These calculated values have been blurred a little, so none is exact.

When Pb replacing Ge or Si at the interface between Ge and the Si(001) substrate (1.69·10¹⁴ at./cm²) is treated with approximate DFT-r2SCAN, the solute energy relative to the main interface site (Ge site, second atomic layer on the Ge side) is 0.0 eV.
The approximate r2SCAN+rVV10 prediction for the ideal work of separation (unrelaxed) of monolayer SnSe2 on Ti(0001) (remark: the sheet didn't stay whole) is 7.2 J m⁻².
Question: For monolayer LaOCl stacked on monolayer CaFI (remark: this method failed a lab check: barrier for holes), what is the valence band discontinuity ΔEv (positive if higher in CaFI) in approximate r2SCAN+rVV10 with HSE06 band edges? Answer: 1.4 eV.
For monolayer MoSTe stacked on monolayer WSi2N4 (remark: this method failed a lab check: barrier for holes), the valence band discontinuity ΔEv (positive if higher in WSi2N4) at the approximate r2SCAN+rVV10 with HSE06 band edges level of theory is -1.5 eV.
